Within ML-r2SCAN, the Sr8IrAu2(001) surface (space group #12) is found to have a work function Φ of 2.55 eV.